Estimates for ideal, clean interfaces

## tetragonal TaO2(100) with an α-Pt2Si(101) overlayer
surrogate r²SCAN+rVV10 results
work of separation: 1 J/m2